Neural-network predictions for known or invented materials:

AuSiAs (C2, monoclinic), for T = 300 K
functional: ML-r²SCAN
heat-capacity-weighted relative anharmonic linewidth (% of phonon frequency): 0.39

BiAg3O3 (R-3), at 300 K
functional: ML-r²SCAN
heat-capacity-weighted relative anharmonic linewidth (% of phonon frequency): 7.75

ReO₃Br (P2/c, monoclinic), for T = 300 K
functional: ML-r2SCAN+rVV10
heat-capacity-weighted relative anharmonic linewidth (% of phonon frequency): 4.98

NbSb2O5Cl (P-1), at 300 K
functional: ML-r²SCAN
heat-capacity-weighted relative anharmonic linewidth (% of phonon frequency): 4.87

Ga₇Se₁₀ (R32, rhombohedral), for T = 300 K
functional: ML-r²SCAN
heat-capacity-weighted relative anharmonic linewidth (% of phonon frequency): 1.13

Ba₃Se₂Te (P-3m1, trigonal), for T = 300 K
functional: ML-r2SCAN+rVV10
heat-capacity-weighted relative anharmonic linewidth (% of phonon frequency): 0.96

Eu7Br2F12 (P-6), at 300 K
functional: ML-r²SCAN
heat-capacity-weighted relative anharmonic linewidth (% of phonon frequency): 4.75

Tl2MgSnTe4 (C2/c), at 300 K
functional: ML-r²SCAN
heat-capacity-weighted relative anharmonic linewidth (% of phonon frequency): 6.99

Al₅Sb₃Se₃ (Pmm2, orthorhombic), for T = 300 K
functional: ML-r2SCAN+rVV10
heat-capacity-weighted relative anharmonic linewidth (% of phonon frequency): 0.65

SrCrO4 (I41/a), at 300 K
functional: ML-r²SCAN
heat-capacity-weighted relative anharmonic linewidth (% of phonon frequency): 3.12

In₂MnO₄ (P4₁22, tetragonal), for T = 300 K
functional: ML-r²SCAN
heat-capacity-weighted relative anharmonic linewidth (% of phonon frequency): 1.86

BeSnP2 (I-42d), at 300 K
functional: ML-r²SCAN
heat-capacity-weighted relative anharmonic linewidth (% of phonon frequency): 0.32

BiTeO4 (Cc), at 300 K
functional: ML-r²SCAN
heat-capacity-weighted relative anharmonic linewidth (% of phonon frequency): 4.10

RuInSr₂O₆ (P2₁/c, monoclinic), for T = 300 K
functional: ML-r²SCAN
heat-capacity-weighted relative anharmonic linewidth (% of phonon frequency): 2.75

Ba4SnS5 (I4/m), at 300 K
functional: ML-r2SCAN+rVV10
heat-capacity-weighted relative anharmonic linewidth (% of phonon frequency): 6.51

W₂AuYO₈ (R-3c, rhombohedral), for T = 300 K
functional: ML-r²SCAN
heat-capacity-weighted relative anharmonic linewidth (% of phonon frequency): 4.47

SrSi₂O₅ (Cmce, orthorhombic), for T = 300 K
functional: ML-r²SCAN
heat-capacity-weighted relative anharmonic linewidth (% of phonon frequency): 1.61

AsOF (Pnma, orthorhombic), for T = 300 K
functional: ML-r2SCAN+rVV10
heat-capacity-weighted relative anharmonic linewidth (% of phonon frequency): 4.31

barium divanadate (P-1, triclinic), for T = 300 K
functional: ML-r²SCAN
heat-capacity-weighted relative anharmonic linewidth (% of phonon frequency): 4.23

rhenium trioxyfluoride (P2/c, monoclinic), for T = 300 K
functional: ML-r2SCAN+rVV10
heat-capacity-weighted relative anharmonic linewidth (% of phonon frequency): 2.85

BScO3 (Ibca), at 300 K
functional: ML-r²SCAN
heat-capacity-weighted relative anharmonic linewidth (% of phonon frequency): 1.31

MnGe₃O₈ (R-3m, rhombohedral), for T = 300 K
functional: ML-r²SCAN
heat-capacity-weighted relative anharmonic linewidth (% of phonon frequency): 0.68

lithium zirconium oxide (C2/c, monoclinic), for T = 300 K
functional: ML-r²SCAN
heat-capacity-weighted relative anharmonic linewidth (% of phonon frequency): 7.90

Ni₃MgF₈ (R-3m, rhombohedral), for T = 300 K
functional: ML-r2SCAN+U
heat-capacity-weighted relative anharmonic linewidth (% of phonon frequency): 1.49